Approximate values from a learned model for known or invented materials.

Formula & Theory & Remark & W$_{sep}$ [J m⁻²] \\
\hline
I4/mmm Na2HgO2(001) on P-421m BaSe3(100) & ML-r²SCAN+rVV10 & this method failed a lab check & 0.24 \\
Na$_{2}$HgO$_{2}$(001) (I4/mmm) deposited on Fe$_{3}$Al(100) (Fm$\bar{3}$m) & ML-r²SCAN+rVV10 & this method failed a lab check & 2.26 \\
Mg(10$\bar{1}$1) (P6$_{3}$/mmc) deposited on TiAl$_{3}$(001) (I4/mmm) & ML-r²SCAN+rVV10 & this method failed a lab check & 2.19 \\
P63mc ZnO(10-10) on P2/c ZnWO4(010) & ML-r²SCAN+rVV10 & this method failed a lab check & 1.15 \\
LaSe(100) (Fm$\bar{3}$m) deposited on Ag$_{2}$ZnSiO$_{4}$(010) (Pc) & ML-r²SCAN+rVV10 & this method failed a lab check & 2.18 \\
Au(111) (Fm$\bar{3}$m) deposited on GaAs(111)A (F$\bar{4}$3m), fit 2 & ML-r²SCAN+rVV10 & this method failed a lab check & 1.48 \\
Cu(100) (Fm$\bar{3}$m) deposited on ZrTe$_{2}$(0001) (P$\bar{3}$m1) & ML-r²SCAN+rVV10 & this method failed a lab check & 1.15 \\
CrB$_{4}$(001) (Pnnm) deposited on MoSe$_{2}$(0001) (P6$_{3}$/mmc) & ML-r²SCAN+rVV10 & this method failed a lab check & 0.71 \\
Pd$_{3}$B(010) (Pnma) deposited on CaSO$_{4}$(010) (Cmcm) & ML-r²SCAN+rVV10 & this method failed a lab check & 0.56 \\
MgAl$_{2}$O$_{4}$(110) (Fd$\bar{3}$m) deposited on BaSb$_{2}$O$_{6}$(11$\bar{2}$0) (P$\bar{3}$1m), fit 2 & ML-r²SCAN+rVV10 & this method failed a lab check & 2.11 \\
ScPt$_{3}$(110) (Pm$\bar{3}$m) deposited on InSe(0001) (P$\bar{6}$m2) & ML-r²SCAN+rVV10 & this method failed a lab check & 1.16 \\
ZrO$_{2}$(111) (Fm$\bar{3}$m) deposited on K$_{2}$HgO$_{2}$(001) (I4/mmm) & ML-r²SCAN+rVV10 & this method failed a lab check & 0.25 \\